Values estimated by a neural network for real and hypothetical materials (not first-principles results).

We ran ML-G0W0 with spin-orbit coupling on Ba11Bi2Te7Se4 [C2/m, #12] and found that its estimated VBM–CBM gap is 1.53 eV. We ran ML-GW (G₀W₀@HSE06) on Ag2MnCr2S6 [C2/m] and found that its estimated VBM–CBM gap is 1.54 eV. When C6H14Mo2N2O8S4Zn [P21] is calculated with ML-HSE06, the estimated VBM–CBM gap is 3.63 eV. We ran ML-HSE06 on LiAlBr4 [I41md, #109] and found that its estimated VBM–CBM gap is 5.37 eV. When B28H20W4O10 [P-1, #2] is calculated with ML-HSE06, the estimated VBM–CBM gap is 2.31 eV. We ran ML-HSE06 on ZnCaSiAs [Cc, #9] and found that its estimated VBM–CBM gap is 0.95 eV. When KBiTiO4 [Pbcm, #57] is calculated with ML-HSE06, the estimated VBM–CBM gap is 4.19 eV. We ran ML-HSE06 on Sn2AcFeO6 [R3, #146] and found that its estimated VBM–CBM gap is 1.78 eV. When InSnS [Cm, #8] is calculated with ML-HSE06, the estimated VBM–CBM gap is 0.07 eV. When SrAlPaO5 [C2/c, #15] is calculated with ML-HSE06, the estimated VBM–CBM gap is 5.38 eV. When CsRbLi4Se2O [P4/nmm] is calculated with ML-HSE06, the estimated VBM–CBM gap is 3.51 eV. We ran ML-HSE06 on HfBe2In4Au2S10 [I4/m, #87] and found that its estimated VBM–CBM gap is 0.81 eV. When Sn5O2(AsO4)2 [P-1] is calculated with ML-HSE06, the estimated VBM–CBM gap is 3.25 eV. We ran ML-HSE06 on BaCu2SnSe3S [P1, #1] and found that its estimated VBM–CBM gap is 1.58 eV. When EuV(PO4)2 [C2/c] is calculated with ML-HSE06, the estimated VBM–CBM gap is 1.12 eV. When BiHgSbS4 [C2/m, #12] is calculated with ML-HSE06, the estimated VBM–CBM gap is 1.65 eV. When TlNbO3 [P6322, #182] is calculated with ML-HSE06, the estimated VBM–CBM gap is 2.77 eV. We ran ML-HSE06 on Lu2W2O7 [C2/c, #15] and found that its estimated VBM–CBM gap is 1.10 eV. When MoSrF6 [C2/m, #12] is calculated with ML-HSE06, the estimated VBM–CBM gap is 2.21 eV. We ran ML-HSE06 on Sc4In2O [Ama2, #40] and found that its estimated VBM–CBM gap is 0.00 eV. We ran ML-HSE06 on TlAgAs2SnSe2S3 [R3m, #160] and found that its estimated VBM–CBM gap is 0.83 eV. We ran ML-HSE06 on SrFe3F9 [Amm2, #38] and found that its estimated VBM–CBM gap is 1.05 eV. When La3LuO6 [R-3, #148] is calculated with ML-HSE06, the estimated VBM–CBM gap is 5.34 eV. We ran an ML model of an optimally tuned hybrid with spin-orbit coupling on Li2Cu2TiS4 [Pna21, #33] and found that its estimated VBM–CBM gap is 2.80 eV. When Ag2GaAlSe4 [I-4, #82] is calculated with ML-DD-RSH-CAM with spin-orbit coupling, the estimated VBM–CBM gap is 2.34 eV. When Rb2PtH [Cmcm, #63] is calculated with ML-HSE06, the estimated VBM–CBM gap is 0.00 eV. When BiInS3 [I222, #23] is calculated with ML-HSE06, the estimated VBM–CBM gap is 2.23 eV. When HfTiSn2Pb4O12 [C2, #5] is calculated with ML-DD-r2SCANH with spin-orbit coupling, the estimated VBM–CBM gap is 3.79 eV. When Mg2AlIO6 [R3, #146] is calculated with ML-HSE06, the estimated VBM–CBM gap is 3.88 eV. We ran ML-GW (G₀W₀@r2SCAN) on SrMg2Se3 [Cc, #9] and found that its estimated VBM–CBM gap is 4.24 eV. We ran ML-HSE06 on Tl3SF6 [Cmc21] and found that its estimated VBM–CBM gap is 1.82 eV. When C10H10Cl3ZrF2O [P-1] is calculated with ML-HSE06, the estimated VBM–CBM gap is 3.51 eV.